formula & space group & case & theory & remark & result \\
\hline
CdPb2(CO3)2F2 & R-3m, #166 & - & ML-r2SCAN+SOC & - & spin-splitting parameter α of the valence band 0.0000 eV Å \\
Mn2H2IBr & I4/mmm, #139 & - & ML-r2SCAN shifted to the HSE06 gap+SOC & - & birefringence at 589 nm 0.071 \\
Sr3CeTh2As6 & C2/m, #12 & - & ML-r2SCAN+rVV10 & - & volumetric mass density 6.26 g/cm^3 \\
CaSc3GaSn5Pt4 & Fmmm, #69 & - & ML-r2SCAN & - & reflectance (λ = 633 nm) 53.5 % \\
orthorhombic dicalcium stannide & - & Al_Sn & ML-HSE06 & further charges may be stable & (+/0) CTL below the CBM 0.58 eV \\
Sr3Ag3Zn2 & Cmcm, #63 & - & ML-r2SCAN & - & solar absorptance of an opaque sample 29.7 % \\
Sr2InGaO5 & Cmc2_1, #36 & - & ML-r2SCAN & - & max. e31,f (clamped film) 0.59 C m⁻² \\
InHf3N2 & P6_3/mmc, #194 & - & ML-r2SCAN & - & visible light transmission (VLT) through a 10 nm film 18.7 % \\
Ti4ZnRu2 & Cmcm, #63 & - & ML-r2SCAN & - & mean ε2 over 800–2500 nm (interband only, no Drude term) 43.1 \\
Co4Ta2O9 & P-3c1, #165 & - & ML-r2SCAN+U shifted to the HSE06 gap & - & predicted onset energy in excess of the band gap Eg 0.086 eV \\
MgScAlSe4 & Imma, #74 & - & ML-r2SCAN & - & Frohlich constant for electrons 0.72 \\
InGa9Sn2 & P4/mmm, #123 & - & ML-r2SCAN & - & ε2 at 1.25 eV excluding the intraband (Drude) term 54.4 \\
ZrTi13O5 & Pmma, #51 & - & ML-r2SCAN & - & cell volume per atom 13.4 Å3/atom \\
Dy2ZrO5 & Pnma & - & ML-r2SCAN & - & hole-polaron binding energy Eb 235 meV \\
InCu2O4 & I4_1/a, #88 & - & ML-r2SCAN & - & ΔE to next VB (same spin) 0.462 eV \\
V-terminated A15-structured V3Si(001) covered by Cd(0001) & - & - & ML-r2SCAN+rVV10 & - & vertical distance across the interface 2.00 angstrom \\